Estimated by a model fitted to DFT

bulk 2H-MoS2, S monovacancy with La on the Mo sublattice as its nearest neighbour
functional: ML-HSE06
association energy for La_Mo(0) + v_S(0) → La_Mo–v_S(0): 1.19 eV